Machine-learning estimates, not calculations

1. orthorhombic Rb$_{2}$P$_{3}$(001) with an orthorhombic Hf$_{3}$AlN(010) overlayer: estimated r2SCAN+rVV10 (remark: this method failed a lab check: work of separation) ideal work of separation (W$_{sep}$) 0.62 J/m^2
2. La(001)/Al-terminated Ti$_{3}$AlC$_{2}$(0001) stack: estimated r2SCAN+rVV10 (remark: this method has passed no lab check, and failed one on pairs that react) separation work 2.22 J/m^2
3. orthorhombic SrZrO$_{3}$(010) with a t-HfO$_{2}$(001) overlayer: estimated r2SCAN+rVV10 ideal work of separation (W$_{sep}$) 1.73 J/m^2
4. tetragonal Sn(100) with a monoclinic Sr$_{2}$Ru$_{3}$O$_{10}$(100) overlayer: estimated r2SCAN+rVV10 ideal work of separation (W$_{sep}$) 1.69 J/m^2
5. rhombohedral Y$_{6}$WO$_{12}$(10$\bar{1}$1) with a δ-TaNi$_{3}$(001) overlayer: estimated r2SCAN+rVV10 (remark: this method failed a lab check: work of separation) ideal work of separation (W$_{sep}$) 2.13 J/m^2
6. P-6m2 MoP(10-10) on C2/c MgGeO3(110): estimated r2SCAN+rVV10 (remark: this method failed a lab check: work of separation) ideal work of separation (W$_{sep}$) 0.6 J/m^2
7. tetragonal Ta$_{2}$Si(112) with a cementite-type Cr$_{3}$C(010) overlayer: estimated r2SCAN+rVV10 ideal work of separation (W$_{sep}$) 6.31 J/m^2